# Properties predicted by machine learning

When the AlPb/a-HfO2 interface, with 2 O/nm² at the interface is calculated with ML-DFT-r2SCAN (remark: a learned potential made the glass), the work of adhesion Wad for rigid separation is 2.09 J/m².

When the Ta3Ru/a-HfSiO4 interface is calculated with ML-DFT-r2SCAN (remark: a learned potential made the glass), the work of adhesion Wad for rigid separation is 2.16 J/m².

We ran ML-DFT-r2SCAN on the Ta3Au/a-HfO2 interface (remark: a learned potential made the glass) and found that its work of adhesion Wad for rigid separation is 2.59 J/m².

We ran ML-DFT-r2SCAN on the Bi3Sc/a-Al2O3 interface (remark: a learned potential made the glass) and found that its work of adhesion Wad for rigid separation is 0.99 J/m².

We ran ML-DFT-r2SCAN on TcSi on amorphous HfO2 (remark: a learned potential made the glass) and found that its work of adhesion Wad for rigid separation is 1.53 J/m².

We ran ML-DFT-r2SCAN on the largely disordered PtY/a-ZrO2 interface (remark: a learned potential made the glass) and found that its work of adhesion Wad for rigid separation is 4.14 J/m².

We ran ML-DFT-r2SCAN on Ni3Bi on amorphous Al2O3 (remark: a learned potential made the glass) and found that its work of adhesion Wad for rigid separation is 0.21 J/m².

When the Cr3Zr/a-HfO2 interface, with 4.5 O/nm² at the interface is calculated with ML-DFT-r2SCAN (remark: a learned potential made the glass), the work of adhesion Wad for rigid separation is 3.38 J/m².

We ran ML-DFT-r2SCAN on the crystalline MgMoN2/a-Al2O3 interface, with 4.5 O/nm² at the interface (remark: a learned potential made the glass) and found that its work of adhesion Wad for rigid separation is 3.74 J/m².

We ran ML-DFT-r2SCAN on the largely disordered BeHf/a-ZrO2 interface (remark: a learned potential made the glass) and found that its work of adhesion Wad for rigid separation is 4.60 J/m².

We ran ML-DFT-r2SCAN on CdPt on amorphous HfO2 with 4.5 O/nm² between them (remark: a learned potential made the glass) and found that its work of adhesion Wad for rigid separation is 3.07 J/m².

We ran ML-DFT-r2SCAN on AlCd on amorphous SiO2 (remark: a learned potential made the glass) and found that its work of adhesion Wad for rigid separation is 0.31 J/m².